Estimates, from a fitted model

For each compound: ML-estimated refractive index; ML-estimated bulk modulus [GPa]; ML-estimated heat conductivity [W/(m K)]; ML-estimated formation energy [eV/atom]
Cs2Sr2S3O12 | 1.6, 31.2, 1.1, -2.32
Cs2Bi2Te2PtCl8 | 2.3, 17.1, 0.42, -1.15
ZrSTe [P213, cubic] | 3.3, 35.9, 2.8, -1.41
CuH4Fe2(ClO2)2 | 1.9, 42.8, 2.6, -1.18
EuFeTeO6 | 2.1, 138, 5.4, -2.10
CsAl(GeO3)2 | 1.7, 61, 2.6, -2.39
RbYH2S2O9 | 1.6, 35.0, 1.3, -2.09
Cr1.8In0.2O3 | 2.4, 224, 7.4, -2.30
SrMg(CO3)2 | 1.6, 83, 3.1, -2.43
Cu0.53Rb0.47I | 2.0, 16.0, 0.46, -1.00
Mn3IrS5 | 3.2, 83, 2.7, -0.81
SiC0.85Al0.15 | 2.7, 190, 71, -0.30
DyHO4F | 1.7, 63, 1.8, -1.97
Ba6S5Se | 2.2, 45.6, 3.1, -2.39
Rb2TeO4 | 1.6, 32.9, 1.5, -1.64
Ti2Ag5Si2PO13 | 2.1, 106, 0.9, -2.12
Sb5FO7 | 2.1, 31.9, 1.4, -1.54
Sc0.98Sm0.02PO4 | 1.8, 165, 10, -3.29
Na2PtCl6 [P-3m1, trigonal] | 1.8, 17.1, 1.3, -1.30
PdNiW2O8 | 2.4, 161, 3.9, -1.82
CsLiBeMo3S11 | 2.5, 18.3, 1.5, -0.80
AlTaS4 [P3121, trigonal] | 2.6, 28.6, 2.5, -1.14
H4SnNCl3 | 1.8, 14.2, 0.9, -0.73
Ba3GaSe4Br | 2.3, 34.4, 0.71, -1.95
KAsS3 | 2.1, 14.7, 1.5, -0.61
Zn1.05Mn0.01Ge0.96H5.03Cs0.97O6 [P42/n, tetragonal] | 1.6, 30.6, 1.1, -1.46
Cs2H4WO6 | 1.6, 20.8, 0.78, -1.69
Ba3Fe0.9Sc0.1Ir2O8.5 | 2.2, 128, 1.8, -2.11
Sr3Pb2C3O11 | 1.9, 63, 1.1, -2.16
Ba2CF2O3 | 1.6, 57, 2.0, -3.11
TiGeO4 | 2.3, 215, 5.0, -2.60
Ba3Tm6In4Se18 | 2.7, 48.5, 0.75, -1.69